Q: What does ML-DFT-r2SCAN give for the Mg_Sc–Sc_Mg double antisite in Sc₂Mg₃Cu₂ (Cmmm, #65) (charge: 0)?
A: The energy cost of swapping two nearby atoms is 0.68 eV.